# Machine-learning estimates for materials that may not exist (not first-principles results)

We ran ML-r2SCAN+rVV10 with HSE06 band edges on Sb (01-12)/1L MoS2 (remark: this method failed a lab check) and found that its n-type SBH is 0.33 eV. We ran ML-r2SCAN+rVV10 with HSE06 band edges on NbC (100)/1L PtS2 (remark: this method failed a lab check) and found that its n-type SBH is 0.70 eV. We ran ML-r2SCAN+rVV10 with HSE06 band edges on Ir (111)/1L HfS2 (remark: this method failed a lab check) and found that its n-type SBH is 0.58 eV. We ran ML-r2SCAN+rVV10 with HSE06 band edges on Co (0001)/1L ZrSe3 (remark: this method failed a lab check) and found that its n-type SBH is 0.20 eV.